Surrogate-model predictions

Q: What does ML-r2SCAN+rVV10 give for B6P(01-12)/SrMg2N2(0001)?
A: The work of separation W_sep is 1.9 J/m².

Task: estimate the ML-r2SCAN+rVV10 result for Tm(0001)/CoSi(111).
Answer: work of separation W_sep 4.4 J/m²

Q: What does ML-r2SCAN+rVV10 give for Mo2C(101)/KTbS2(0001) (remark: this method failed a lab check: work of separation)?
A: The work of separation W_sep is 0.8 J/m².

Q: What does ML-r2SCAN+rVV10 give for Al-terminated 312 MAX-type Ti3AlC2(0001) with a Pt(001) overlayer (remark: this method has passed no lab check, and failed one on pairs that react)?
A: The work of separation W_sep is 5.6 J/m².